Learned estimates of DFT results for known or invented materials:

When HfCoSi (space group Pnma, No. 62) is calculated with ML-DFT-r2SCAN, the absorptance averaged over the solar spectrum in the opaque limit is 48.8 %.
When Pd8Y2S (space group C2/m) is calculated with ML-DFT-r2SCAN, the absorptance averaged over the solar spectrum in the opaque limit is 45.1 %.